Compound & Symmetry & Case & Method & Remark & Result \\
\hline
ThSi$_2$ & C2/m & - & ML-DFT (r2SCAN) & without LO-TO splitting & maximum zone-center phonon frequency (no LO-TO splitting) 439 cm-1 \\
Cu$_2$MnGeTe$_2$S$_2$ & C2 & - & ML-DFT (r2SCAN) & - & compression modulus 61 GPa \\
Ti$_3$Pd$_2$Te & I4/mmm & neutral V$_{Pd}$ defect, Pd-rich chemical potentials & ML-DFT (r2SCAN) & - & defect formation energy 2.20 eV \\
Sr$_7$Cu$_{16}$HgO$_{24}$ & Pmm2 & (111) face, from the bulk band edges & ML-hybrid DFT (HSE06) & - & E$_{vac}$ − E$_{VBM}$ 5.27 eV \\
LiCdBr4 & P3c1 & (01-12) surface & ML-r²SCAN+rVV10 & - & E$_{vac}$ − E$_{VBM}$ 6.82 eV \\
ordered Hf$_2$Se$_{0.5}$S$_{0.5}$ & P4mm & - & ML-DFT (r2SCAN) & - & compression modulus 79 GPa \\
amorphous Tb0.7Sc0.3O1.5 on 4H-SiC & - & - & ML-r²SCAN with hybrid band edges & a learned potential made the glass; this method failed a lab check; 4f levels left out & electron tunneling barrier 0.02 eV \\
BaMnCaSb$_2$ & P4/nmm & - & ML-DFT (r2SCAN) & - & estimated energy band gap 0.52 eV \\